Task: estimate the ML-r2SCAN with HSE06's shift result for glassy Hf-Ge-Nb-Si-O (cation ratio Hf:Ge:Nb:Si = 45:30:13:12) (remark: a learned potential made the glass; this method failed a lab check).
Answer: estimated Tauc bandgap Eg 4.69 eV

Q: What does ML-r2SCAN with HSE06's shift give for glassy Sn18.1Si16.4Al1.1O52.2N12.2 (remark: a learned potential made the glass; this method failed a lab check)?
A: The estimated Tauc bandgap Eg is 3.27 eV.

Task: estimate the ML-r2SCAN with HSE06's shift result for glassy Al-Ba-Ca-Hf-O (cation ratio Al:Ba:Ca:Hf = 55:17:15:13) (remark: a learned potential made the glass; this method failed a lab check).
Answer: estimated Tauc bandgap Eg 5.62 eV

Q: What does ML-r2SCAN with HSE06's shift give for glassy La-Hf-Zn-Ge-O (cation ratio La:Hf:Zn:Ge = 67:13:11:9) (remark: a learned potential made the glass; this method failed a lab check)?
A: The estimated Tauc bandgap Eg is 4.95 eV.